Compound, Functional, Remark, Result
a-SiO2/CeO_x/a-HfO2 (10.9×10¹⁴ Ce atoms/cm² in the interlayer), ML-r2SCAN, a learned potential made the glass; this method failed a lab check; the HfO2 is largely crystalline, Vt shift -0.49 V
melt-quenched amorphous Y0.53Zr0.32Hf0.15O1.74, ML-r2SCAN with HSE06's shift, a learned potential made the glass; this method failed a lab check, estimated Tauc-plot optical bandgap 5.3 eV